Properties predicted by machine learning for real and hypothetical materials (not simulated directly)

Mg2BiScO6 in #146, at T = 300 K
functional: ML-r2SCAN meta-GGA
phonon thermal conductivity of the isotopically pure crystal: 9 W/mK

YCu4Al8 in I4/mmm
functional: ML-r2SCAN meta-GGA
formation energy: -0.3 eV atom⁻¹

1L PtTe2 contacted by Cr(110)
functional: ML-r2SCAN+rVV10
unrelaxed work of adhesion: 2.0 J/m²

interface between Sr3Hf and a-Al2O3, with 4.5 interfacial O atoms per nm²
functional: ML-r2SCAN meta-GGA
remark: a learned potential made the glass; this method failed a lab check
effective work function (EWF): 3.1 eV

Ir7ScN16 in #1
functional: ML-r2SCAN meta-GGA
bulk modulus B0: 315 GPa

amorphous Ga52Sn43Al5 oxide
functional: ML-r2SCAN+rVV10
remark: a learned potential made the glass
elastic modulus: 131 GPa

1L MoTe2 contacted by NiSi2(111)
functional: ML-r2SCAN+rVV10 with HSE06 band edges
remark: this method failed a lab check
Schottky barrier Φn: 0.6 eV

film of rhombohedral PtTe(0001) on orthorhombic AgCuS(001)
functional: ML-r2SCAN+rVV10
remark: this method failed a lab check
work of separation W_sep: 0.7 J/m²

Cu4Bi7S12 in #12, (40-3) surface
functional: ML-r2SCAN meta-GGA
surface energy: 0.3 J/m²

SnCu7Sb2 in #139
functional: ML-r2SCAN meta-GGA
estimated band-gap energy: 0.0 eV

interface of Zn0.3125Cd0.25Mg0.4375Se with Ga0.75Al0.25Sb, coherently strained to (001)-oriented Hg0.25Mg0.75Se
functional: ML-HSE06 + SOC
remark: this method failed a lab check
valence band offset Ev(first layer) − Ev(second layer): -1.9 eV

UPbAgS4 in #74
functional: ML-r2SCAN meta-GGA
mh*: 1.2 m0

amorphous Al0.77Hf0.23O0.82N0.53
functional: ML-r2SCAN+rVV10
remark: a learned potential made the glass
elastic modulus: 178 GPa

amorphous Si31Sb7Se62
functional: an ML model of a learned potential
dens.: 3.3 g/cc

amorphous Sb24Si10Te50S16
functional: ML-r2SCAN+D3
remark: a learned potential made the glass
per-atom formation energy: -0.1 eV atom⁻¹

ScTe2Br5 in C2/m
functional: ML-r2SCAN+rVV10
me*: 0.7 m0

P4/mmm CoPt(100) on Fm-3m SrO(100)
functional: ML-r2SCAN+rVV10 with HSE06 band edges
remark: this method failed a lab check
Schottky barrier Φn: 1.9 eV

Ca2LaReO12P2 in #141, (100) surface
functional: ML-r2SCAN meta-GGA
ionization potential: 7.2 eV

Sc2Ba3N4 in #15
functional: ML-r2SCANh
estimated band-gap energy: 2.5 eV

1L GaSe contacted by TiC(100)
functional: ML-r2SCAN+rVV10
unrelaxed work of adhesion: 0.4 J/m²

Ni12In2Zr5Te3 in #71
functional: ML-r2SCAN meta-GGA
bulk modulus B0: 77 GPa

ZrAgNaSe3 in #62
functional: ML-r2SCAN meta-GGA
estimated band-gap energy: 0.8 eV

magnesium bromide (MgBr2) in #225
functional: ML-HSE06 hybrid DFT
estimated band-gap energy: 5.1 eV

Mg3Si2Al18 in Fd-3m, neutral Al vacancy, Al-rich
functional: ML-r2SCAN meta-GGA
energy of formation: 0.3 eV

Rh2TbSi2 in #139, (001) surface
functional: ML-r2SCAN meta-GGA
electron work function: 2.7 eV

interface of Cd0.5625Zn0.4375Se with Cd0.375Mg0.625S0.125Se0.6875Te0.1875, coherently strained to (001)-oriented Zn0.375Cd0.625Se
functional: ML-HSE06 + SOC
remark: this method failed a lab check
conduction band offset Ec(second layer) − Ec(first layer): 0.5 eV

SnAu2Sm in #225
functional: ML-r2SCAN meta-GGA
remark: 4f levels left out
estimated band-gap energy: 0.0 eV

Nd28P2O41 in #147, neutral vacancy on the neodymium sublattice, in the neodymium-rich limit
functional: ML-r2SCAN meta-GGA
energy of formation: 2.9 eV

Ga2AlPtSr in #44
functional: ML-r2SCAN meta-GGA
intraband plasma frequency: 5.3 eV

Ag8GeTe6 in #31, (010) surface
functional: ML-r2SCAN meta-GGA
ionization potential: 5.1 eV

Sr2Ag3Sb8Au in P4/mmm
functional: ML-r2SCAN meta-GGA
intraband plasma frequency: 4.8 eV

Pt2SnAg7Cs3 in #5
functional: ML-HSE06 hybrid DFT
estimated band-gap energy: 0.0 eV